Compound; Symmetry; Theory; Plasma frequency [eV]
In4Ag2Ba; P-6; ML-DFT-r2SCAN; 4.17
SnNdGe2; P3m1; ML-DFT-r2SCAN; 4.23
Rh4Ag12GaZn7; P4/mmm; ML-DFT-r2SCAN; 5.25
Cr3FeSi2; P4/mmm; ML-DFT-r2SCAN; 3.15
Fe3Ga2V4; P-3m1; ML-DFT-r2SCAN; 2.37
RuNi6CuGa2Ti4; P1; ML-DFT-r2SCAN; 2.43
CaMgIr4; F-43m; ML-DFT-r2SCAN; 3.95
AgPd2Y3; P2_1/m; ML-DFT-r2SCAN; 3.09
InRhNiZr; F-43m; ML-DFT-r2SCAN; 2.59
InScY2; Imm2; ML-DFT-r2SCAN; 2.71
Pa2La3B4N5; P2_1/m; ML-DFT-r2SCAN; 2.43
Pd4BiAl6ScDy3; P6/mmm; ML-DFT-r2SCAN; 3.49
La2SrSiC; P4/mmm; ML-r2SCAN+rVV10; 1.48
Ni6MnTi6Ba3As14; P-62m; ML-DFT-r2SCAN; 2.06
NiAuMg; Imma; ML-DFT-r2SCAN; 4.64
IrScLa3; C2/m; ML-DFT-r2SCAN; 2.08
In3Cu2Co2; P3_212; ML-DFT-r2SCAN; 3.24
SrSi4PPd2Pt12; P-6m2; ML-DFT-r2SCAN; 3.45
La12Nb2Zn9Ge13; P4/mmm; ML-DFT-r2SCAN; 1.98
CaCuAs8; Cmmm; ML-DFT-r2SCAN; 4.46
GaSr2Sb; P2_1/m; ML-DFT-r2SCAN; 1.62
Au11Ir8Zn33; P3m1; ML-DFT-r2SCAN; 3.64
Ga2Ni2MgLa; P312; ML-DFT-r2SCAN; 4.02
NbCo5Al4; P4/mmm; ML-DFT-r2SCAN; 3.59